Surrogate-model predictions

With estimated r2SCAN+rVV10, we obtain for Pm-3m TlCl(110) on Fd-3m La2Hf2O7(110) a work of separation of 0.64 J/m².
Calculations on the P-31m Ta2N(10-10)/Pm-3m Sc3InN(111) interface with estimated r2SCAN+rVV10 yield a work of separation of 3.6 J/m².
Calculations on the P63/mmc RhTe(10-10)/Pm-3m KMgH3(110) interface with estimated r2SCAN+rVV10 (remark: this method failed a lab check: work of separation) yield a work of separation of 1.2 J/m².
Calculations on Pm-3m YZn(100) on R-3m LiPb(10-11) with estimated r2SCAN+rVV10 yield a work of separation of 2.48 J/m².
Calculations on F-43m NbFeSb(100) on P63/mmc WSe2(0001) with estimated r2SCAN+rVV10 yield a work of separation of 0.88 J/m².
With estimated r2SCAN+rVV10, we obtain for the F-43m InP(110)/Fm-3m Na2S(111) interface a work of separation of 0.35 J/m².
Calculations on the Al3Sc(111)/V-terminated SrVO3(001) interface with estimated r2SCAN+rVV10 (remark: this method has passed no lab check, and failed one on pairs that react) yield a work of separation of 1.94 J/m².
With estimated r2SCAN+rVV10, we obtain for the Fm-3m KF(100)/Cmcm La3TaO7(100) interface a work of separation of 0.58 J/m².
Calculations on the Fd-3m Bi2Ru2O7(110)/F-43m VFeSb(110) interface with estimated r2SCAN+rVV10 (remark: this method failed a lab check: work of separation) yield a work of separation of 2.73 J/m².
Calculations on the Fd-3m YRh2(111)/Pm-3m YMg(110) interface with estimated r2SCAN+rVV10 yield a work of separation of 2.89 J/m².
With estimated r2SCAN+rVV10, we obtain for the Pmmn Cu3Sn(001)/I41md TaAs(101) interface a work of separation of 2.06 J/m².
With estimated r2SCAN+rVV10, we obtain for the Pm-3m Pd3Sn(100)/I4/mmm CaO2(001) interface (remark: this method failed a lab check: work of separation) a work of separation of 1.27 J/m².
With estimated r2SCAN+rVV10, we obtain for the Fm-3m Rh2P(110)/Pm-3m MgPd(111) interface a work of separation of 2.96 J/m².
With estimated r2SCAN+rVV10, we obtain for the Cmcm Zr3AlN(001)/P63/mmc Pt2B(10-10) interface a work of separation of 4.01 J/m².
With estimated r2SCAN+rVV10, we obtain for the Im-3m Cr(100)/I4/mmm TiH2(101) interface a work of separation of 2.57 J/m².
Calculations on the Pm-3n V3Sb(111)/I4/mmm MoSi2(110) interface with estimated r2SCAN+rVV10 yield a work of separation of 4.01 J/m².
With estimated r2SCAN+rVV10, we obtain for the P6/mmm NbB2(11-20)/I4/m Ti4O5(100) interface a work of separation of 3.27 J/m².
Calculations on Pnma Ru4Si3(001) on Pna21 MgGeN2(010) with estimated r2SCAN+rVV10 (remark: this method failed a lab check: work of separation) yield a work of separation of 2.34 J/m².
With estimated r2SCAN+rVV10, we obtain for the Pm-3m NbRh3(100)/Pca21 CoAsS(010) interface (remark: this method failed a lab check: work of separation) a work of separation of 3.2 J/m².
Calculations on the 4H SiC(11-20)/Cmc21 Ca3Ti2O7(110) interface with estimated r2SCAN+rVV10 yield a work of separation of 2.03 J/m².
Calculations on Zr(0001) on InTaO4(010) (wolframite structure) with estimated r2SCAN+rVV10 (remark: this method failed a lab check: a work of adhesion's change between two substrates) yield a work of separation of 3.21 J/m².
Calculations on the Na(110)/CaMoO4(001) interface with estimated r2SCAN+rVV10 (remark: this method failed a lab check: a work of adhesion's change between two substrates) yield a work of separation of 0.6 J/m².
Calculations on the P42/mnm CoGa3(111)/P6/mmm ScB2(10-11) interface with estimated r2SCAN+rVV10 yield a work of separation of 2.56 J/m².
Calculations on the Y(0001)/V-terminated VB2(0001) interface with estimated r2SCAN+rVV10 (remark: this method has passed no lab check, and failed one on pairs that react) yield a work of separation of 3.28 J/m².
Calculations on the Fm-3m ScSb(100)/Pna21 BiInO3(110) interface with estimated r2SCAN+rVV10 (remark: this method failed a lab check: work of separation) yield a work of separation of 0.99 J/m².
Calculations on the Pnma PtSi(100)/I41/amd TbVO4(110) interface with estimated r2SCAN+rVV10 (remark: this method failed a lab check: work of separation) yield a work of separation of 1.37 J/m².
With estimated r2SCAN+rVV10, we obtain for Fm-3m RbCl(100) on P42/mnm SnO2(100) a work of separation of 0.47 J/m².
With estimated r2SCAN+rVV10, we obtain for P-62m TaN(10-10) on Cmcm Zr3AlN(001) a work of separation of 3.99 J/m².
Calculations on I4/mmm In(101) on R-3m RbSmO2(10-14) with estimated r2SCAN+rVV10 (remark: this method failed a lab check: work of separation) yield a work of separation of 0.54 J/m².
With estimated r2SCAN+rVV10, we obtain for the P63/mmc Zr2InN(0001)/P-3m1 NiTe2(0001) interface a work of separation of 2.71 J/m².
With estimated r2SCAN+rVV10, we obtain for the Pm-3m TmIn3(110)/P6/mmm TaB2(10-12) interface a work of separation of 2.85 J/m².
Calculations on Pm-3m TaIr3(100) on I-4 ZnIn2Se4(100) with estimated r2SCAN+rVV10 (remark: this method failed a lab check: work of separation) yield a work of separation of 2.62 J/m².